Q: What does ML-r2SCAN meta-GGA give for Mn8Cu63Ir6W (Cm)?
A: The worst-axis ρ0λ is 25.2 ×10⁻¹⁶ Ω m².

Q: What does ML-r2SCAN meta-GGA give for Zr12PdIn3 (#4)?
A: The worst-axis ρ0λ is 29.1 ×10⁻¹⁶ Ω m².

Task: estimate the ML-r2SCAN meta-GGA result for Y3Ni2Si4 (#12).
Answer: worst-axis ρ0λ 37.1 ×10⁻¹⁶ Ω m²

Task: estimate the ML-r2SCAN meta-GGA result for WTi8 (#139).
Answer: worst-axis ρ0λ 9.7 ×10⁻¹⁶ Ω m²

Task: estimate the ML-r2SCAN meta-GGA result for Ca5IrPt (#99).
Answer: worst-axis ρ0λ 39.0 ×10⁻¹⁶ Ω m²

Task: estimate the ML-r2SCAN meta-GGA result for YLaPdPt (#38).
Answer: worst-axis ρ0λ 20.1 ×10⁻¹⁶ Ω m²

Task: estimate the ML-r2SCAN meta-GGA result for Hf9TiZn6Ir3 (#119).
Answer: worst-axis ρ0λ 53 ×10⁻¹⁶ Ω m²

Task: estimate the ML-r2SCAN meta-GGA result for Ca6Ga3CoGe8 (#189).
Answer: worst-axis ρ0λ 86 ×10⁻¹⁶ Ω m²